* tetragonal hafnium nickel silicide (Hf$_4$Ni$_4$Si$_7$) [I4/mmm, No. 139]: ML-r2SCAN formation energy -0.8 eV/atom
* monoclinic intermetallic Sr$_3$Ca$_7$Zn$_4$ [C2/m, No. 12]: ML-PBEsol formation energy -0.1 eV/atom
* LaPd2Au [P4/mmm]: ML-r2SCAN formation energy -0.8 eV/atom
* orthorhombic beryllium titanium oxide (Be$_2$TiO$_4$) [Pnma, No. 62]: ML-HSE06 formation energy -2.9 eV/atom
* triclinic Li$_{12}$H$_4$F$_4$I$_2$O$_2$ [P-1, No. 2]: ML-r2SCAN+rVV10 formation energy -1.8 eV/atom
* tetragonal intermetallic Ca$_5$Cd$_3$ [I4/mcm, No. 140]: ML-r2SCAN+rVV10 formation energy -0.3 eV/atom
* Ca2(SO5)(SO3) [Pm]: ML-r2SCAN formation energy -2.3 eV/atom
* triclinic Co$_2$ZnTl$_2$Be$_3$As$_2$O$_{13}$ [P-1, No. 2]: ML-r2SCAN formation energy -1.8 eV/atom
* cubic Sr$_6$Fe$_4$Ge$_6$Pt$_3$ [I-43d, No. 220]: ML-PBEsol formation energy -0.5 eV/atom
* rhombohedral silver tin chloride (AgSnCl$_6$) [R-3, No. 148]: ML-r2SCAN+rVV10 formation energy -0.9 eV/atom
* orthorhombic cadmium germanide (CdGe$_4$) [Pnnm, No. 58]: ML-r2SCAN+rVV10 formation energy 0.1 eV/atom
* monoclinic Mn$_7$CaAs$_7$P [C2/m, No. 12]: ML-HSE06 formation energy -0.6 eV/atom